Values estimated by a neural network (not first-principles results)

- β-Al$_{0.5}$In$_{0.25}$Ga$_{1.25}$O$_3$/β-AlGaO$_3$ heterojunction, strained to β-In$_{0.25}$Ga$_{1.75}$O$_3$ (010): an ML model of a dielectric-dependent hybrid + spin-orbit coupling (remark: this method failed a lab check) electron barrier from the first layer into the second 0.77 eV